Machine-learning estimates, not calculations

We ran ML-HSE06 on the W-on-Al substitution adjacent to As at a site normally held by Al in alpha-Al2O3 (R-3c) and found that its pair binding energy at total charge +4 is -1.52 eV.

We ran estimated HSE06 on Cu at an interstitial site next to B on the Si sublattice in zinc-blende SiGe (F-43m) (an ordered alloy) and found that its binding energy with pair and constituents neutral is 1.61 eV.

We ran ML-estimated HSE06 on Be on Si's site next to interstitial Cu in α-quartz SiO2 (P3221) (remark: shallow levels aren't counted) and found that its -1/-3 transition level relative to the CBM (downward) is 0.05 eV.

We ran surrogate HSE06 on a W_Zr substitution beside a Si_Zr substitution in monoclinic ZrO2 (P21/c) and found that its binding energy (Fermi level at the conduction band's bottom) is -0.26 eV.

When the F_O-Co_i complex in monoclinic HfO2 (P21/c) is calculated with estimated HSE06 (remark: shallow levels aren't counted), the ε(+3/+2) above the valence band maximum is 2.48 eV.

When O in interstitial configuration, q = 0 in zinc-blende AlAs is calculated with ML-predicted HSE06, the hopping barrier for long-range diffusion is 2.2 eV.

We ran surrogate HSE06 on substitutional C on the W sublattice next to Cd in place of one W atom in bulk 2H-WS2 (remark: shallow levels aren't counted) and found that its transition level above valence band (-1/-2) is 0.69 eV.

We ran estimated r2SCAN on Te-site S with an adjacent Te vacancy, q = +2 in zinc-blende CdTe and found that its hopping barrier for long-range diffusion is 1.14 eV.

We ran ML-estimated r2SCAN on vacancy-mediated N diffusion in NiSi2 (Fm-3m) (fluorite-type, on Ni's site, paired with a vacancy of Ni) and found that its migration energy is 2.97 eV.

We ran surrogate HSE06 on the As-on-O substitution in the first coordination shell of the Y_Ti substitutional defect in anatase TiO2 and found that its binding energy (positive if they attract) (As_O(-1) + Y_Ti(-1) → As_O–Y_Ti(-2)) is -0.25 eV.

When the V_Zr defect and one O atom in an interstitial position on neighbouring sites in Hf0.5Zr0.5O2 in hafnia's polar orthorhombic form, with Hf and Zr in alternate (001) planes is calculated with ML-predicted HSE06, the charge-conserving binding energy for v_Zr(-4) + O_i(-2) → v_Zr–O_i(-6) is -0.12 eV.

When P at an O site beside C at an O site in rutile GeO2 is calculated with ML-estimated HSE06 (remark: shallow levels aren't counted), the +1/-1 thermodynamic level below the CBM is 1.02 eV.

We ran surrogate HSE06 on a complex of C substituting for Si and a Zn atom occupying a Si site in zinc-blende SiC and found that its binding energy (Fermi level at the conduction band's bottom) is 0.05 eV.

We ran ML-HSE06 on Ag substituting for In paired with a single In atom replacing P at nearest-neighbour distance in zinc-blende InP (F-43m) and found that its binding energy at E_F = the conduction band's bottom is 0.04 eV.

When a Ca atom occupying an In site paired with substitutional Zr on the Ga sublattice in crystalline InGaZnO4, with Ga and Zn ordered in rows is calculated with ML-predicted HSE06, the binding energy (positive if they attract) (Ca_In(-1) + Zr_Ga(+1) → Ca_In–Zr_Ga(0)) is 0.41 eV.

We ran estimated HSE06 on a P atom occupying a Si site next to an extra, interstitial C atom in beta-Si3N4 (remark: shallow levels aren't counted) and found that its +2/+1 ionization level above the VBM is 1.09 eV.